Surrogate-model predictions

Q: What does ML-predicted hybrid DFT (HSE06) give for a nitrogen–phosphorus defect pair (N_O–P_Hf) in ordered Hf0.5Zr0.5O2 [Pc] (modeled as an ordered alloy) (remark: shallow levels aren't counted)?
A: The (4+/2+) charge transition level above the VBM is 1.89 eV.

Q: What does ML-estimated hybrid DFT (HSE06) give for arsenic on the nitrogen site adjacent to the vanadium interstitial in wurtzite AlN (remark: shallow levels aren't counted)?
A: The (3+/2+) charge transition level above the VBM is 1.71 eV.